Machine-learning estimates, not calculations

[ML-estimated HSE06] rock-salt MgO, Cl_O substitutional defect and Zr at a site normally held by Mg on neighbouring sites: complex binding energy, Cl_O(+1) + Zr_Mg(+1) → Cl_O–Zr_Mg(+2) = -0.44 eV
[ML-predicted HSE06] β-Ga2O3, C at a site normally held by Ga immediately neighbouring a single Si atom replacing Ga: binding energy evaluated at the conduction band's bottom = 0.33 eV
[ML-HSE06] m-HfO2, B_Hf-Si_Hf pair: E_B (neutral) = 1.04 eV
[ML-estimated HSE06] bixbyite In2O3 [Ia-3], Si_O-Li_i pair: binding energy (positive if they attract) (Fermi level at the host's own trapped hole's level) = -2.69 eV